(100)-oriented NiCaSi2 surface (Cmcm) by ML-r2SCAN → tensile surface stress averaged over directions 1.29 N/m
(0001)-oriented Zn3YB2 surface (P6/mmm) by ML-r2SCAN → tensile surface stress averaged over directions 1.20 N/m
(001)-oriented Cd2Ge2AsP3 surface (C2) by ML-r2SCAN → tensile surface stress averaged over directions 2.36 N/m
(001)-oriented ScCu2Ge2Mo surface (Pnma) by ML-r2SCAN → tensile surface stress averaged over directions 2.02 N/m
(102)-oriented SrNiC4N4 surface (P42/mcm) by ML-r2SCAN → tensile surface stress averaged over directions 0.07 N/m
(10-11)-oriented W3Nb4 surface (R-3m) by ML-r2SCAN → tensile surface stress averaged over directions 2.63 N/m
LaNiSn (P63/mmc), (10-12) surface by ML-r2SCAN → tensile surface stress averaged over directions 0.77 N/m
Mn2CoSi (F-43m), (110) surface by ML-r2SCAN → tensile surface stress averaged over directions 1.36 N/m
(210)-oriented SmNaP4O12 surface (Pnma) by ML-r2SCAN → tensile surface stress averaged over directions 0.67 N/m
Sr2ZnGa (P4/mmm), (001) surface by ML-r2SCAN → tensile surface stress averaged over directions 0.08 N/m
(100)-oriented LaSrF5 surface (Pbcm) by ML-r2SCAN → tensile surface stress averaged over directions 0.90 N/m
TiAl3 (Pm-3m), (110) surface by ML-r2SCAN → tensile surface stress averaged over directions 1.76 N/m
Ti3HfC2 (Imma), (010) surface by ML-r2SCAN → tensile surface stress averaged over directions 1.26 N/m
(010)-oriented Co6Ge2Si surface (Amm2) by ML-r2SCAN → tensile surface stress averaged over directions 2.74 N/m
(121)-oriented FeCrB surface (Pnma) by ML-r2SCAN → tensile surface stress averaged over directions 1.73 N/m
(0001)-oriented rubidium beryllium borate fluoride surface (R32) by ML-r2SCAN → tensile surface stress averaged over directions -0.20 N/m